Surrogate-model predictions

Q: What does ML-estimated HSE06 give for Be on Zr's site next to interstitial N in monoclinic ZrO2 in P21/c?
A: The energy lowering upon pairing, Be_Zr(-2) + N_i(-1) → Be_Zr–N_i(-3) is 0.35 eV.

Task: estimate the estimated HSE06 result for the Be_C-Cl_i complex in diamond.
Answer: E_B (neutral) 6.03 eV

Task: estimate the estimated HSE06 result for a Cu atom at an interstitial site beside Pd in place of one Si atom in silicon.
Answer: energy gain upon Pd_Si(0) + Cu_i(+1) → Pd_Si–Cu_i(+1) 0.5 eV

Task: estimate the ML-predicted HSE06 result for one Sr atom in place of a host Zr atom with substitutional Ti on the Zr site as its nearest neighbour in HfZrO4 in Pc (an ordered alloy).
Answer: binding energy evaluated at mid-gap 0.34 eV

Task: estimate the surrogate HSE06 result for a Cl_As substitution next to a C interstitial in zinc-blende GaAs in F-43m.
Answer: energy gain upon Cl_As(+1) + C_i(0) → Cl_As–C_i(+1) 1.37 eV

Q: What does ML-HSE06 give for B at a site normally held by Hf and Zr occupying one Hf site on neighbouring sites in o-HfO2 in Pca21?
A: The stabilization energy of the pair in B_Hf(-1) + Zr_Hf(0) → B_Hf–Zr_Hf(-1) is 0.1 eV.

Task: estimate the ML-predicted HSE06 result for the Sn_Ga-W_Ga pair in wurtzite GaN in P63mc.
Answer: fixed-charge binding energy (q = +3) -0.87 eV

Task: estimate the ML-estimated HSE06 result for a complex of one Ga atom in place of a host C atom and one B atom in place of a host Si atom at nearest-neighbour separation in 4H-SiC.
Answer: energy lowering upon pairing, B_Si(-1) + Ga_C(0) → B_Si–Ga_C(-1) 1.27 eV

Task: estimate the surrogate HSE06 result for a single C atom replacing Sn immediately neighbouring I at a site normally held by O in romarchite (SnO).
Answer: binding energy of the complex formed via C_Sn(0) + I_O(+1) → C_Sn–I_O(+1) 0.95 eV

Q: What does ML-predicted HSE06 give for the O_N-Na_i pair in h-BN?
A: The energy gain upon O_N(0) + Na_i(+1) → O_N–Na_i(+1) is 0.33 eV.

Q: What does ML-HSE06 give for a single Be interstitial immediately neighbouring the Co interstitial in rutile TiO2?
A: The complex binding energy, Be_i(+2) + Co_i(+1) → Be_i–Co_i(+3) is 0.12 eV.

Q: What does ML-HSE06 give for a W_Al substitution next to Zn at an Al site in α-Al2O3?
A: The pair binding energy at total charge -2 is -0.32 eV.

Task: estimate the surrogate HSE06 result for a Li_Ga substitution beside a Cl atom occupying an O site in β-Ga2O3 in C2/m.
Answer: charge-conserving binding energy for Cl_O(+1) + Li_Ga(+1) → Cl_O–Li_Ga(+2) 0.79 eV

Q: What does ML-predicted HSE06 give for Sn on Si's site next to a vacancy of Si in beta-Si3N4 in P63/m?
A: The binding energy (positive if they attract) (Fermi level at the conduction band's bottom) is -1.76 eV.

Q: What does ML-estimated HSE06 give for Nb on the Mo sublattice paired with a single Sn atom replacing Mo at nearest-neighbour distance in bulk 2H-MoS2?
A: The Fermi-level-dependent binding energy at the valence band's top is -0.07 eV.

Q: What does ML-estimated HSE06 give for Na on In's site next to interstitial Cr in bixbyite In2O3 in Ia-3?
A: The neutral-state association energy is 5.41 eV.

Task: estimate the estimated HSE06 result for a complex of a Mo atom occupying a La site and a S atom occupying an O site in rhombohedral LaAlO3 in R-3c.
Answer: charge-conserving binding energy for Mo_La(-1) + S_O(0) → Mo_La–S_O(-1) 1 eV

Task: estimate the ML-predicted HSE06 result for the nearest-neighbour configuration of La occupying one Cu site and the Na_Cu substitutional defect in cuprite Cu2O.
Answer: pair binding energy at total charge 0 0.18 eV

Q: What does ML-HSE06 give for the C_i defect in the first coordination shell of F substituting for O in tetragonal GeO2?
A: The fixed-charge binding energy for F_O(+1) + C_i(0) + 2 e⁻ → F_O–C_i(-1) is 0.99 eV.

Q: What does ML-estimated HSE06 give for a complex of Ga replacing a Ge atom and a Fe_i interstitial in germanium?
A: The pair binding energy for a Fermi level at mid-gap is 0.47 eV.

Task: estimate the ML-predicted HSE06 result for a nearest-neighbor pair of an Y_Si substitution and K substituting for Si in Si2N2O in Cmc21.
Answer: binding energy of the pair in charge state -1 1.18 eV

Task: estimate the surrogate HSE06 result for the first-neighbour pair formed by the Fe-on-Mg substitution and P on the O sublattice in MgO in Fm-3m.
Answer: pair binding energy for a Fermi level at mid-gap 1.76 eV

Task: estimate the ML-HSE06 result for the As_Ti-Se_O pair in tetragonal SrTiO3 in I4/mcm.
Answer: energy gain upon As_Ti(+1) + Se_O(0) → As_Ti–Se_O(+1) 0.38 eV

Q: What does ML-HSE06 give for the 1NN complex of substitutional Cu on the W site with Mo substituting for W in 2H-WS2?
A: The reaction energy gain for Cu_W(0) + Mo_W(0) → Cu_W–Mo_W(0) is -0.01 eV.